Machine-learning estimates, not calculations

crystal; system; theory; stabilization energy of the pair in Sn_Hf(0) + Na_i(+1) → Sn_Hf–Na_i(+1) [eV]
baddeleyite-type HfO2; Na interstitial beside a Sn_Hf substitution; ML-predicted HSE06; 0.19